Surrogate-model predictions

Formula; Space group; System; Functional; Result
silicon; -; Ag at a Si site next to a K atom at an interstitial site; estimated HSE06; neutral-state association energy 1.19 eV
monoclinic HfO2; -; complex of substitutional Li on the Hf sublattice and P in place of one O atom; ML-HSE06; pair binding energy (Li_Hf(-3) + P_O(+1) → Li_Hf–P_O(-2)) 1.96 eV
wurtzite GaN; -; 1NN complex of Zn at a site normally held by Ga with Hf substituting for Ga; estimated HSE06; complex binding energy with E_F at the valence band's top 0.23 eV
wurtzite AlN; -; carbon on the nitrogen site paired with molybdenum in place of one aluminum atom; ML-estimated HSE06; binding energy (positive if they attract) (C_N(-1) + Mo_Al(0) → C_N–Mo_Al(-1)) 0.5 eV
monoclinic ZrO2; -; Si on the Zr sublattice in the first coordination shell of a single Be atom replacing Zr; ML-predicted HSE06; defect-pair binding energy for Be_Zr(+1) + Si_Zr(+1) → Be_Zr–Si_Zr(+2) 0.87 eV
SiGe, ordered as zinc blende (the real alloy is random); -; complex of N in place of one Si atom and Ru in place of one Ge atom; ML-estimated HSE06; energy gain upon N_Si(-1) + Ru_Ge(0) → N_Si–Ru_Ge(-1) 1.35 eV
HfZrO4; Pc; nearest-neighbor pair of an extra, interstitial C atom and Ge in place of one Zr atom, an ordered alloy; estimated HSE06; complex binding energy, Ge_Zr(0) + C_i(+2) → Ge_Zr–C_i(+2) 1.67 eV
alpha-quartz SiO2; P3221; complex of phosphorus in place of one silicon atom and interstitial sodium; ML-estimated HSE06; complex binding energy, P_Si(+1) + Na_i(+1) → P_Si–Na_i(+2) -1.29 eV